Surrogate-model predictions

{"compound": "MgAu(110) (Pm-3m)/InP(110) (F-43m)", "method": "ML-predicted r2SCAN+rVV10", "remark": "this method failed a lab check: work of separation", "work of separation [J m-2]": 1.29}
{"compound": "NiAl(110) (Pm-3m)/Ba2Nb5O9(001) (P4/mmm)", "method": "ML-predicted r2SCAN+rVV10", "work of separation [J m-2]": 1.42}
{"compound": "BaTiO3(11-20) (R3m)/PbZrO3(001) (Pbam)", "method": "ML-predicted r2SCAN+rVV10", "work of separation [J m-2]": 1.2}
{"compound": "Fm-3m HfO2(110) on P-31m CaSb2O6(10-12)", "method": "ML-predicted r2SCAN+rVV10", "work of separation [J m-2]": 1.82}
{"compound": "Bi(0001) (R-3m)/Fe(100) (Im-3m)", "method": "ML-predicted r2SCAN+rVV10", "work of separation [J m-2]": 1.75}
{"compound": "La4Ti3O12(01-12) (R-3)/Li2O(111) (Fm-3m)", "method": "ML-predicted r2SCAN+rVV10", "work of separation [J m-2]": 1.24}
{"compound": "Mo5Ge3(110) (I4/mcm)/BaTiF6(10-10) (R-3m)", "method": "ML-predicted r2SCAN+rVV10", "remark": "this method failed a lab check: work of separation", "work of separation [J m-2]": 0.75}
{"compound": "NaYS2(0001) (R-3m)/La2O3(01-11) (P-3m1)", "method": "ML-predicted r2SCAN+rVV10", "work of separation [J m-2]": 0.57}
{"compound": "NdB6(111) (Pm-3m)/MoS2(0001) (R3m)", "method": "ML-predicted r2SCAN+rVV10", "remark": "this method failed a lab check: work of separation", "work of separation [J m-2]": 0.45}
{"compound": "Pnma Ca2Sn(100) on Pbam Pb3O4(100)", "method": "ML-predicted r2SCAN+rVV10", "work of separation [J m-2]": 2.3}
{"compound": "CaCN2(01-12) (R-3m)/Si3Ge(110) (P-4m2) [diamond structure (100)]", "method": "ML-predicted r2SCAN+rVV10", "work of separation [J m-2]": 0.64}
{"compound": "Ge(100) (Fd-3m)/Cu3TaSe4(100) (P-43m)", "method": "ML-predicted r2SCAN+rVV10", "work of separation [J m-2]": 0.7}